ML-PBEsol + spin-orbit coupling gives CuNi2Se4 (Fd-3m) a phonon-limited resistivity at 300 K of 57 μΩ cm. ML-DFT-r2SCAN gives Th2Tc3Co (I-4m2) a phonon-limited resistivity at 300 K of 72 μΩ cm. ML-DFT-r2SCAN predicts that NiSc6N4 (I4/mmm) has a phonon-limited resistivity at 300 K of 22.4 μΩ cm. ML-DFT-r2SCAN gives Mn3FeAl4 (P4/mmm) a phonon-limited resistivity at 300 K of 20.9 μΩ cm. ML-DFT-r2SCAN gives La6Y6NiGe8B3 (Pnma) a phonon-limited resistivity at 300 K of 252 μΩ cm. ML-PBEsol + spin-orbit coupling gives ZnRh3 (Pm-3m) a phonon-limited resistivity at 300 K of 17.3 μΩ cm. ML-DFT-r2SCAN predicts that Li2Ir3As (P4/nmm) has a phonon-limited resistivity at 300 K of 9.3 μΩ cm. ML-DFT-PBEsol predicts that SrTa4Al8 (I4/mmm) has a phonon-limited resistivity at 300 K of 34.1 μΩ cm. ML-DFT-r2SCAN gives Fe14GaSi (P4/mmm) a phonon-limited resistivity at 300 K of 26.6 μΩ cm. ML-DFT-PBEsol gives Nb5Co3B5Pd2 (Pnma) a phonon-limited resistivity at 300 K of 89 μΩ cm. ML-DFT-r2SCAN gives SrPd2Si2 (I4/mmm) a phonon-limited resistivity at 300 K of 21.8 μΩ cm. ML-DFT-PBEsol predicts that Ga2Ge (P2/c) has a phonon-limited resistivity at 300 K of 19.5 μΩ cm. ML-DFT-PBEsol predicts that Nb3In8Ge3O12 (I-42m) has a phonon-limited resistivity at 300 K of 60 μΩ cm. ML-DFT-r2SCAN gives Bi6O5 (C2) a phonon-limited resistivity at 300 K of 96 μΩ cm. ML-DFT-r2SCAN predicts that La5S7 (C2/m) has a phonon-limited resistivity at 300 K of 113 μΩ cm. ML-DFT-PBEsol predicts that EuZn2Si2 (I4/mmm) has a phonon-limited resistivity at 300 K of 18.8 μΩ cm. ML-DFT-r2SCAN gives Y7NpAl7Co16 (P1) a phonon-limited resistivity at 300 K of 103 μΩ cm. ML-DFT-PBEsol gives HfCa3N4 (P-3m1) a phonon-limited resistivity at 300 K of 57 μΩ cm. ML-DFT-r2SCAN predicts that YCu2Al3 (P6/mmm) has a phonon-limited resistivity at 300 K of 13.2 μΩ cm. ML-DFT-r2SCAN predicts that Ta28TiC3N24 (P-6) has a phonon-limited resistivity at 300 K of 39.2 μΩ cm. ML-DFT-r2SCAN gives Ta3Re2C3 (I4/mmm) a phonon-limited resistivity at 300 K of 27.8 μΩ cm. ML-DFT-r2SCAN gives HfTi2C3 (P-3m1) a phonon-limited resistivity at 300 K of 13.0 μΩ cm. ML-DFT-r2SCAN predicts that LaIn7 (Fm-3m) has a phonon-limited resistivity at 300 K of 28.8 μΩ cm. ML-DFT-PBEsol gives Co3ZnGa2 (P6/mmm) a phonon-limited resistivity at 300 K of 20.8 μΩ cm.